Surrogate-model predictions

We ran ML-predicted r2SCAN+rVV10 on the Hf(0001)–CeO2(111) interface (remark: this method failed a lab check: a work of adhesion's change between two substrates) and found that its work of separation (WoS) is 3.4 J/m².
We ran ML-predicted r2SCAN+rVV10 on HfRu(111)/CaZn2P2(0001) (remark: this method failed a lab check: work of separation) and found that its work of interfacial separation is 2.9 J/m².
When NdGa2(10-11)/MgAu(111) is calculated with ML-predicted r2SCAN+rVV10, the work of interfacial separation is 2.1 J/m².
When MoB(001)/HfC(100) is calculated with ML-predicted r2SCAN+rVV10, the work of interfacial separation is 3 J/m².
When P63/mmc PtSb(10-11) on Pmn21 WTe2(001) is calculated with ML-predicted r2SCAN+rVV10, the work of interfacial separation is 1 J/m².
We ran ML-predicted r2SCAN+rVV10 on SrNbO3(010)/CoB(210) and found that its work of interfacial separation is 2.8 J/m².
We ran ML-predicted r2SCAN+rVV10 on bcc W(111)/YMg(100) and found that its work of interfacial separation is 3.5 J/m².
We ran ML-predicted r2SCAN+rVV10 on R-3m PdCoO2(01-15) on R-3m Sb(0001) and found that its work of interfacial separation is 1.8 J/m².
We ran ML-predicted r2SCAN+rVV10 on Hf2Ge(211)/Cr(100) and found that its work of interfacial separation is 3 J/m².
When Hf3Al3C5(0001)/bcc W(100) is calculated with ML-predicted r2SCAN+rVV10, the work of interfacial separation is 4.1 J/m².
We ran ML-predicted r2SCAN+rVV10 on ThNi2(10-11)/NdS(100) and found that its work of interfacial separation is 1.6 J/m².
We ran ML-predicted r2SCAN+rVV10 on Ta(110) on Pd2Si(0001) (Fe2P structure) (remark: this method has passed no lab check, and failed one on pairs that react) and found that its work of separation (WoS) is 4.1 J/m².
When P63/mmc Zr3Al3C5(0001) on R-3m NiBr2(0001) is calculated with ML-predicted r2SCAN+rVV10 (remark: this method failed a lab check: work of separation), the work of interfacial separation is 0.6 J/m².
We ran ML-predicted r2SCAN+rVV10 on cubic GeTe(111)/hexagonal ZnS(10-10) [4H polytype] and found that its work of interfacial separation is 0.5 J/m².
We ran ML-predicted r2SCAN+rVV10 on Hf3Al3C5(0001)/AlGaAs2(001) [zincblende (100)] (remark: this method failed a lab check: work of separation) and found that its work of interfacial separation is 2 J/m².
When Pm-3n Nb3Au(100) on Cmcm HfSi2(010) is calculated with ML-predicted r2SCAN+rVV10, the work of interfacial separation is 4.5 J/m².
When CaAgAs(0001)/Cs2SnCl6(111) is calculated with ML-predicted r2SCAN+rVV10, the work of interfacial separation is 0.8 J/m².
When Fm-3m GeTe(100) on P4/nmm BaHI(001) is calculated with ML-predicted r2SCAN+rVV10, the work of interfacial separation is 0.2 J/m².
We ran ML-predicted r2SCAN+rVV10 on LuPd(110)/ErMg(111) and found that its work of interfacial separation is 2.3 J/m².
When Pbca PdSe2(001) on P4/nmm SnO(001) is calculated with ML-predicted r2SCAN+rVV10, the work of interfacial separation is 0.3 J/m².
When Fm-3m Ag(110) on P63/mmc V2AlC(0001) is calculated with ML-predicted r2SCAN+rVV10, the work of interfacial separation is 2.8 J/m².
We ran ML-predicted r2SCAN+rVV10 on TeO3(01-12)/Te2O5(001) and found that its work of interfacial separation is 2.1 J/m².
When BeSe(110)/Sr2NI(10-14) is calculated with ML-predicted r2SCAN+rVV10, the work of interfacial separation is 0.4 J/m².
We ran ML-predicted r2SCAN+rVV10 on Cmcm ZrSi(001) on C2/c Pd5B2(100) and found that its work of interfacial separation is 3.5 J/m².